These calculated values have been blurred a little, so none is exact

| crystal | system | theory | transition level above valence band (+2/0) [eV] |
|---|---|---|---|
| monoclinic HfO2 | O at an interstitial site with substitutional Zr on the Hf site as its nearest neighbour | approximate HSE06 | 1.01 |